Estimated by a model fitted to DFT

{"formula": "cubic NbIr3 (100)/orthorhombic AlO2H (100) interface", "xc": "ML-predicted r2SCAN+rVV10", "remark": "this method failed a lab check: work of separation", "work of separation [J/m²]": 1.05}
{"formula": "tetragonal Gd2BiO2 (103)/rhombohedral Ba2BiSbO6 (10-14) interface", "xc": "ML-predicted r2SCAN+rVV10", "remark": "this method failed a lab check: work of separation", "work of separation [J/m²]": 1.51}
{"formula": "cubic YNi2 (100)/cubic scandium oxide (100) interface", "xc": "ML-predicted r2SCAN+rVV10", "remark": "this method failed a lab check: work of separation", "work of separation [J/m²]": 2.54}
{"formula": "dimolybdenum boride (101)–vanadium (110) interface", "xc": "ML-predicted r2SCAN+rVV10", "remark": "this method has passed no lab check, and failed one on pairs that react", "work of separation [J/m²]": 5.24}
{"formula": "cubic HfRu (110)/hexagonal manganese antimonide (10-10) interface", "xc": "ML-predicted r2SCAN+rVV10", "work of separation [J/m²]": 2.63}
{"formula": "cubic YbIn (110)/cubic lutetium oxide (110) interface", "xc": "ML-predicted r2SCAN+rVV10", "remark": "this method failed a lab check: work of separation", "work of separation [J/m²]": 2.05}
{"formula": "P21/m In6S7(100) on R-3m SnSb2Te4(0001)", "xc": "ML-predicted r2SCAN+rVV10", "work of separation [J/m²]": 0.34}
{"formula": "P6/mmm LaZn5(10-10) on P63/mmc Ti2AlN(0001)", "xc": "ML-predicted r2SCAN+rVV10", "work of separation [J/m²]": 3.65}
{"formula": "tetragonal NbRu (101)/orthorhombic Ti3B4 (001) interface", "xc": "ML-predicted r2SCAN+rVV10", "work of separation [J/m²]": 3.96}
{"formula": "cubic ScPdSb (110)/cubic SrN2O6 (110) interface", "xc": "ML-predicted r2SCAN+rVV10", "work of separation [J/m²]": 0.83}
{"formula": "tetragonal TiAlN2 (110) [rock salt (100)]/cubic ScPtSb (100) interface", "xc": "ML-predicted r2SCAN+rVV10", "remark": "this method failed a lab check: work of separation", "work of separation [J/m²]": 1.34}
{"formula": "cubic silver (100)/hexagonal osmium (10-11) interface", "xc": "ML-predicted r2SCAN+rVV10", "work of separation [J/m²]": 3.24}